According to ML-HSE06, Ir₂O₃(010) [#56] (from the bulk band edges) has a VBM depth below vacuum of 6.59 eV.